Neural-network predictions.

ML-r2SCAN+rVV10 run on (001) PdZr2 surface (I4/mmm) finished: surface formation energy = 1.90 J m⁻²
ML-DFT-r2SCAN run on AlTa11N12 (R32), (10-11) surface finished: surface formation energy = 2.85 J m⁻²